ML estimates for possibly hypothetical materials:

amorphous HfO2 with a crystalline W3YC4 overlayer | ML-DFT-r2SCAN (remark: a learned potential made the glass; this method failed a lab check) | effective gate work function φm,eff 3.92 eV
amorphous ZrO2 with a crystalline Mo3Ta overlayer | ML-DFT-r2SCAN (remark: a learned potential made the glass; this method failed a lab check) | effective gate work function φm,eff 3.91 eV
crystalline NbTaC2 on amorphous HfSiO4 with 4.5 O/nm² between them | ML-DFT-r2SCAN (remark: a learned potential made the glass; this method failed a lab check) | effective gate work function φm,eff 4.21 eV
amorphous HfO2 with a largely disordered BeHf overlayer | ML-DFT-r2SCAN (remark: a learned potential made the glass; this method failed a lab check) | effective gate work function φm,eff 3.54 eV
IrPt on amorphous SiO2 | ML-DFT-r2SCAN (remark: a learned potential made the glass; this method failed a lab check) | effective gate work function φm,eff 5.08 eV
amorphous ZrO2 with a crystalline MoZr overlayer | ML-DFT-r2SCAN (remark: a learned potential made the glass; this method failed a lab check) | effective gate work function φm,eff 3.62 eV
amorphous Al2O3 with a Ca3Mg overlayer | ML-DFT-r2SCAN (remark: a learned potential made the glass; this method failed a lab check) | effective gate work function φm,eff 3.27 eV
crystalline Hf3WC4 on amorphous SiO2 | ML-DFT-r2SCAN (remark: a learned potential made the glass; this method failed a lab check) | effective gate work function φm,eff 3.84 eV
amorphous HfSiO4 with a MgPt overlayer | ML-DFT-r2SCAN (remark: a learned potential made the glass; this method failed a lab check) | effective gate work function φm,eff 3.95 eV
amorphous ZrO2 with a Mo3Ca overlayer | ML-DFT-r2SCAN (remark: a learned potential made the glass; this method failed a lab check) | effective gate work function φm,eff 3.55 eV
amorphous Al2O3 with a crystalline NbAlC2 overlayer, with 7 interfacial O atoms per nm² | ML-DFT-r2SCAN (remark: a learned potential made the glass; this method failed a lab check) | effective gate work function φm,eff 4.54 eV
amorphous Al2O3 with a Ru3Si overlayer, with 4.5 interfacial O atoms per nm² | ML-DFT-r2SCAN (remark: a learned potential made the glass; this method failed a lab check) | effective gate work function φm,eff 5.24 eV